Task: estimate the ML-r2SCAN+rVV10 with HSE06 band edges result for 1L MoSSe (S side down) supported on Td-MoTe2 (remark: this method failed a lab check).
Answer: ΦBn 0.4 eV